Estimated by a model fitted to DFT

formula, case, functional, result
bixbyite In2O3, Ge-on-In substitution and one As atom in place of a host In atom on neighbouring sites, surrogate HSE06, binding energy (positive if they attract) (between neutral defects) 0.17 eV
c-silicon, substitutional Pt dopant neighboring a vanadium interstitial, surrogate HSE06, "pair binding energy (Pt_{Si}⁰ + vanadiumᵢ²⁺ ⇌ (Pt_{Si}-vanadiumᵢ)²⁺, positive means attraction) 0.85 eV"